Predictions of a model fitted to DFT for known or invented materials:

According to ML-r²SCAN, Sc<sub>2</sub>Zn<sub>3</sub>In<sub>3</sub> [P-3m1, #164] has a plasma frequency of 4.45 eV.
At the ML-r²SCAN+rVV10 level, Mo(110) on Nb-ended NbB2(0001) (aluminium diboride structure) (remark: this method failed a lab check) shows a work of separation of 5.63 J/m².